* CaWTi2O8 (space group C2): ML-r²SCAN optical dielectric constant calculated with r2SCAN 5.0
* F8 Y2 Zn1 (space group P21/c, no. 14): ML-r²SCAN optical dielectric constant calculated with r2SCAN 2.3
* Al3 I1 S3 (space group Cc, no. 9): ML-r2SCAN and r2SCAN+rVV10 ε∞ 4.8
* Mg2 O14 W3 Zn3 (space group P4/mmm, no. 123): ML-r2SCANh ε∞ 4.3
* HoTiO3 (space group Pnma): ML-HSE06 ε∞ 4.7
* Cd3 Cl10 Cr2 F5 Ga1 (space group C2/c, no. 15): ML-HSE06 ε∞ 2.9
* lanthanum yttrium oxide (LaYO3) (space group Ibca, no. 73): ML-HSE06 ε∞ 3.6
* ScYV2O6 (space group P1): ML-r2SCAN+U and HSE06 ε∞ 4.6
* Cu1 K3 Mn2 O4 (space group Pnnm, no. 58): ML-r2SCAN+U and HSE06 ε∞ 3.3
* InAsO4 (space group Cmcm): ML-r²SCAN optical dielectric constant calculated with r2SCAN 3.4
* Ba2 O12 Sr1 Te3 (space group P2/c, no. 13): ML-HSE06 ε∞ 3.3
* Cu6 P2 S3 Se5 (space group Pm, no. 6): ML-r2SCAN and PBEsol+U ε∞ 12
* Cs4 O2 S3 Tl6 (space group Ccce, no. 68): ML-r2SCAN and r2SCAN+rVV10 ε∞ 5.9
* Hf1 Li3 S8 Y3 (space group R-3m, no. 166): ML-HSE06 ε∞ 5.2
* Cl6 Cs1 Tl1 U1 (space group P-31c, no. 163): ML-HSE06 ε∞ 2.7
* B2 Cu1 P5 (space group R3, no. 146): ML-r²SCAN ε∞ 15
* Ag2 Al1 Ga1 O2 S2 (space group Pna21, no. 33): ML-HSE06 ε∞ 4.5
* Mn3 Nb1 S5 Se2 Tl3 (space group I-42m, no. 121): ML-HSE06 ε∞ 7.0
* Li13 Pr1 S4 Se4 (space group Pnma, no. 62): ML-HSE06 ε∞ 4.4
* Cr2Mo4O9 (space group P-3c1): ML-HSE06, on the structure from r2SCAN+U ε∞ 6.6
* Hg1 O11 Ta4 (space group P6322, no. 182): ML-HSE06 ε∞ 5.0
* BaNb8O14 (space group Pbam): ML-r²SCAN optical dielectric constant calculated with r2SCAN 11
* As2 Ca1 O12 W2 (space group P21/c, no. 14): ML-r²SCAN optical dielectric constant calculated with r2SCAN 3.6
* Cr1 Ge1 O6 Zr1 (space group P42nm, no. 102): ML-HSE06 ε∞ 5.5
* Sr5Al6O14 (space group R3m): ML-HSE06 ε∞ 2.7
* Cd3Ga2Ge3O12 garnet: ML-r2SCAN and HSE06 ε∞ 3.7
* H7 Pb2 Si2 (space group P-1, no. 2): ML-r²SCAN optical dielectric constant calculated with r2SCAN 6.1
* inverse spinel magnesium ferrite (space group P4122, no. 91): ML-r2SCAN and HSE06 ε∞ 4.5
* Au1 Li3 Se5 Y2 (space group Cmmm, no. 65): ML-r²SCAN ε∞ 6.8
* Ni2 O5 Y2 (space group P21/c, no. 14): ML-HSE06 ε∞ 4.4
* bismuth tantalate (BiTaO4) (space group P-1, no. 2): ML-r²SCAN optical dielectric constant calculated with r2SCAN 5.5
* F8 Pr1 S8 Sm3 Y4 (space group P1, no. 1): ML-r²SCAN ε∞ 5.2